- FeAu (P4/mmm), (101) surface: an ML model of the study of adsorption in HSE06+D4 (starting from r²SCAN's structures) NH2 adsorption energy (HSE06+D4) -0.40 eV
- a-Si18.8Al9.2Ta3.9Sc3.5O60.7N3.9: ML-r²SCAN (remark: a learned potential made the glass) ΔE_form -2.90 eV atom⁻¹
- orthorhombic Cs2Pt3O4 (Fmmm, orthorhombic), V_O^{×}, O-rich: ML-r²SCAN+rVV10 energy of formation 3.28 eV
- tetragonal Li2MgGeSe4 (I-4, tetragonal): ML-HSE06+D3 estimated energy gap 3.05 eV
- orthorhombic Tl2PdS2 (Pbam, orthorhombic): ML-r²SCAN+rVV10 formation energy -0.40 eV atom⁻¹
- amorphous SiO2/HfO2 with a dipole layer of F oxide: ML-r²SCAN (remark: a learned potential made the glass; this method failed a lab check; the HfO2 is largely crystalline) ΔVt -0.978 V
- monoclinic C20H11NO2 (C2/c, monoclinic): ML-r²SCAN+rVV10 electron effective mass m* 5.4 m₀
- TaB on SiGe(110): ML-r²SCAN with HSE06 band edges (remark: this method failed a lab check) electron barrier height 0.63 eV